Surrogate-model predictions

estimated HSE06 hybrid DFT predicts that a vanadium dopant on a silicon site neighboring a vanadium dopant on a silicon site in 4H-silicon carbide has a binding energy (positive if they attract) (vanadium_Si(+1) + vanadium_Si(+1) → vanadium_Si–vanadium_Si(+2)) of -0.3 eV.
estimated HSE06 hybrid DFT gives Cl on O's site next to interstitial N in θ-Al2O3 (C2/m) a binding energy (positive if they attract) (Cl_O(+1) + N_i(-1) → Cl_O–N_i(0)) of 0.94 eV.
ML-HSE06 hybrid DFT gives a calcium dopant on a zirconium site neighboring a manganese dopant on a zirconium site (Ca$_{\mathrm{Zr}}$–Mn$_{\mathrm{Zr}}$) in HfZrO$_4$ (HZO) (Pc, No. 7) (an ordered alloy) a binding energy (positive if they attract) (Ca_Zr(0) + Mn_Zr(+2) → Ca_Zr–Mn_Zr(+2)) of 0.55 eV.
surrogate HSE06 hybrid DFT predicts that Ag on Si's site next to Al on Si's site in diamond cubic Si (Fd-3m) has a binding energy (positive if they attract) (Ag_Si(+1) + Al_Si(-1) + h⁺ → Ag_Si–Al_Si(+1)) of 1.32 eV.
ML-predicted HSE06 hybrid DFT gives an iron dopant on a silicon site neighboring a nitrogen dopant on an oxygen site (Fe$_{\mathrm{Si}}$–N$_{\mathrm{O}}$) in α-quartz silicon dioxide a binding energy (positive if they attract) (between neutral defects) of 1.44 eV.
surrogate HSE06 hybrid DFT predicts that a hafnium dopant on an indium site neighboring a titanium dopant on a gallium site (Hf$_{\mathrm{In}}$–Ti$_{\mathrm{Ga}}$) in InGaZnO$_4$ (IGZO) (P2/m, No. 10) (an ordered alloy) has a binding energy (positive if they attract) (between neutral defects) of -0.12 eV.
ML-predicted HSE06 hybrid DFT predicts that a tantalum dopant on a hafnium site neighboring a tellurium dopant on an oxygen site (Ta$_{\mathrm{Hf}}$–Te$_{\mathrm{O}}$) in o-hafnium dioxide (Pca2$_1$, No. 29) has a binding energy (positive if they attract) (Ta_Hf(+1) + Te_O(+6) → Ta_Hf–Te_O(+7)) of -0.59 eV.
ML-HSE06 hybrid DFT gives a zirconium-site vacancy neighboring iron in an interstitial position (V$_{\mathrm{Zr}}$–Fe$_{\mathrm{i}}$) in monoclinic zirconium oxide a binding energy (positive if they attract) (v_Zr(-2) + Fe_i(+1) → v_Zr–Fe_i(-1)) of 4.6 eV.